Q: What does ML-r²SCAN with HSE06 band edges give for a C(N) center in tetragonal Al2 Ge1 N4 Zn1 (I-42m, no. 121) (remark: further charges may be stable)?
A: The transition level below conduction band (0/-1) is 2.4 eV.

Task: estimate the ML-r²SCAN with HSE06 band edges result for interstitial H in Lu2WO6 (P212121) (remark: further charges may be stable).
Answer: transition level below conduction band (0/-1) 0.4 eV

Task: estimate the ML-r²SCAN with HSE06 band edges result for O on Cd's site in CdO (F-43m) (remark: further charges may be stable).
Answer: transition level below conduction band (0/-1) 0.0 eV

Task: estimate the ML-HSE06 hybrid DFT result for P vacancy in La2PN (P2/c) (remark: further charges may be stable).
Answer: transition level below conduction band (0/-1) 0.0 eV

Task: estimate the ML-r²SCAN with HSE06 band edges result for a Ge(Sb) center in hexagonal F1 Mg1 S2 Sb1 (P63mc, no. 186) (remark: further charges may be stable).
Answer: transition level below conduction band (0/-1) 1.5 eV

Task: estimate the ML-r²SCAN with HSE06 band edges result for an Al(Ge) center in hexagonal Cu1 Ge1 Se7 Y3 (P63, no. 173) (remark: further charges may be stable).
Answer: transition level below conduction band (0/-1) 2.0 eV

Q: What does ML-r²SCAN with HSE06 band edges give for a N(Sn) center in hexagonal Cu1 Er3 S7 Sn1 (P63, no. 173) (remark: further charges may be stable; 4f levels left out)?
A: The transition level below conduction band (0/-1) is 1.3 eV.

Q: What does ML-DD-RSH-CAM give for a S(F) center in tetragonal F4 Fe1 Li2 (I4/m, no. 87) (remark: further charges may be stable)?
A: The transition level below conduction band (0/-1) is 3.4 eV.

Q: What does ML-HSE06 hybrid DFT give for a C(O) center in monoclinic Ca2 O6 Pt1 Sn1 (P21/c, no. 14) (remark: further charges may be stable)?
A: The transition level below conduction band (0/-1) is 0.7 eV.

Task: estimate the ML-r²SCAN with HSE06 band edges result for a N(Bi) center in half-Heusler DyNiBi (remark: further charges may be stable; 4f levels left out).
Answer: transition level below conduction band (0/-1) 0.2 eV

Q: What does ML-r²SCAN+rVV10 with HSE06 band edges give for a V(In) center in tetragonal Al1 In2 Sb3 (I-4m2, no. 119) (remark: further charges may be stable)?
A: The transition level below conduction band (0/-1) is 0.7 eV.

Task: estimate the ML-HSE06 hybrid DFT result for a N(i) center in monoclinic Ga3 La1 N4 (Pm, no. 6) (remark: further charges may be stable).
Answer: transition level below conduction band (0/-1) 1.1 eV

Task: estimate the ML-r²SCAN+rVV10 with HSE06 band edges result for P vacancy in VPSe (Pnma) (remark: further charges may be stable).
Answer: transition level below conduction band (0/-1) 0.3 eV

Task: estimate the ML-DD-RSH-CAM result for a C(N) center in monoclinic phosphorus(V) nitride (P3N5) (C2/c, no. 15) (remark: further charges may be stable).
Answer: transition level below conduction band (0/-1) 4.0 eV

Q: What does ML-HSE06 hybrid DFT give for a Se(W) center in monoclinic Cd4 S1 Se17 W7 (P21, no. 4) (remark: further charges may be stable)?
A: The transition level below conduction band (0/-1) is 0.6 eV.

Q: What does ML-HSE06 hybrid DFT give for a V(Se) center in monoclinic Cu2 Fe1 S2 Se2 Si1 (C2, no. 5) (remark: further charges may be stable)?
A: The transition level below conduction band (0/-1) is 0.7 eV.

Task: estimate the ML-HSE06 hybrid DFT result for a Tl(In) center in monoclinic In1 S3 Tl3 (P21/m, no. 11) (remark: further charges may be stable).
Answer: transition level below conduction band (0/-1) 0.7 eV

Task: estimate the ML-HSE06 hybrid DFT result for Se vacancy in GaAlSeS (Fmmm) (remark: further charges may be stable).
Answer: transition level below conduction band (0/-1) 0.5 eV

Task: estimate the ML-DD-RSH-CAM result for a N(O) center in triclinic strontia (SrO) (P1, no. 1) (remark: further charges may be stable).
Answer: transition level below conduction band (0/-1) 2.4 eV

Task: estimate the ML-r²SCAN+rVV10 with HSE06 band edges result for a Mg(Sc) center in monoclinic Sc1 Se3 Y1 (C2/m, no. 12) (remark: further charges may be stable).
Answer: transition level below conduction band (0/-1) 1.4 eV

Task: estimate the ML-r²SCAN with HSE06 band edges result for a Si(N) center in rhombohedral copper thiocyanate (CuSCN) (R3m, no. 160) (remark: further charges may be stable).
Answer: transition level below conduction band (0/-1) 2.0 eV

Task: estimate the ML-r²SCAN with HSE06 band edges result for a Cl(O) center in triclinic sodium metaphosphate (NaPO3) (P-1, no. 2) (remark: further charges may be stable).
Answer: transition level below conduction band (0/-1) 2.7 eV

Q: What does ML-HSE06 hybrid DFT give for N on S's site in La3CoGaS7 (P63) (remark: further charges may be stable)?
A: The transition level below conduction band (0/-1) is 1.7 eV.

Q: What does ML-r²SCAN with HSE06 band edges give for a Be(Al) center in tetragonal Al1 Cu1 Mg2 Se4 (I-42m, no. 121) (remark: further charges may be stable)?
A: The transition level below conduction band (0/-1) is 2.2 eV.